* amorphous In0.45Ga0.29Si0.16La0.1O1.58: ML-r2SCAN+rVV10 (remark: a learned potential made the glass) Young's modulus 96 GPa
* amorphous Al5As9Se86: an ML model of a learned potential density 4.06 g/cm³
* Pd(Mn) alloy at 750 K: ML-r²SCAN free energy of segregation to grain boundaries -0.01 eV
* Al0.75Ga0.25As0.25Sb0.75/Al0.5625In0.4375As interface on a (110) AlSb substrate: ML-HSE06 with spin–orbit coupling (remark: this method failed a lab check) hole barrier from the first layer into the second 0.33 eV
* Fe3CdN [Pm-3m]: ML-GGA-PBEsol phonon-limited resistivity at 300 K 44.0 μΩ cm
* Nd3In3Ir (130) surface [Cmcm]: ML-r²SCAN surface energy 0.95 J/m²
* CdBeSe2 [P-4m2], selenium self-interstitial (Se(i)): ML-HSE (remark: further charges may be stable) transition level above valence band (+1/0) 0.35 eV
* Na0.5K0.5NbO3/Ca0.5Ba0.5TiO3 interface on a (001) SrSnO3 substrate: an ML model of a dielectric-dependent hybrid with spin–orbit coupling (remark: this method failed a lab check) electron barrier from the first layer into the second 0.43 eV